Neural-network predictions for materials that may not exist

BaCaLuHO3 (space group Pnma), neutral O vacancy, O-rich
functional: ML-r²SCAN
defect formation energy: 6.6 eV

orthorhombic Ag1 Al1 Li2 S3 (space group Fdd2), neutral missing Ag atom (VAg), Ag-rich
functional: ML-r2SCAN+rVV10
defect formation energy: 1.1 eV